Output of a DFT surrogate for materials that may not exist (not first-principles results).

We ran ML-r2SCAN on a learned potential's paths on interstitial indium (In_i) diffusion in GaInSi15As13 [P-31m] (ion charge: 3, path: the easiest) and found that its Em is 0.55 eV.
We ran ML-r2SCAN on a learned potential's paths on interstitial yttrium (Y_i) diffusion in Pt9Y2Sr [R-3m] (path: the easiest) and found that its Em is 1.55 eV.
When migration of the mercury vacancy in Hg7Hf [P-6m2] (path: the easiest) is calculated with ML-r2SCAN on a learned potential's paths, the Em is 0.16 eV.
When migration of the yttrium vacancy in TiYO3 [P1] (ion charge: 1, path: the easiest) is calculated with ML-HSE06 on a learned potential's paths, the Em is 2.48 eV.
We ran ML-r2SCAN on a learned potential's paths on Ge migration by the vacancy mechanism in ScTa6Ge [Pmmm] (path: the easiest) and found that its Em is 1.94 eV.
We ran ML-HSE06 on a learned potential's paths on Cu migration by the interstitial mechanism in K4CuAgP2 [P-1] (charge: 3, path: the easiest) and found that its Em is 0.46 eV.
We ran ML-r2SCAN on a learned potential's paths on migration of the rhodium vacancy in FrRhS2O8 [P-1] (ion charge: 3, path: the easiest) and found that its Em is 2.51 eV.
We ran ML-r2SCAN on a learned potential's paths on migration of the yttrium vacancy in RhYC2 [P4_1] (path: the easiest) and found that its Em is 2.01 eV.
We ran ML-r2SCAN on a learned potential's paths on interstitial rhodium (Rh_i) diffusion in Rh2YSi [Pnma] (path: the easiest) and found that its Em is 0.59 eV.
When migration of the iridium vacancy in IrRh4Mg5 [P4/mmm] (path: the easiest) is calculated with ML-r2SCAN on a learned potential's paths, the Em is 2.03 eV.
When migration of the selenium vacancy in Ta3SnSe6 [Imm2] (path: the easiest) is calculated with ML-r2SCAN on a learned potential's paths, the Em is 1.63 eV.
We ran ML-r2SCAN+U on a learned potential's paths on migration of the lead vacancy in PbNiS2O8 [P3] (ion charge: 2, path: the easiest) and found that its Em is 2.30 eV.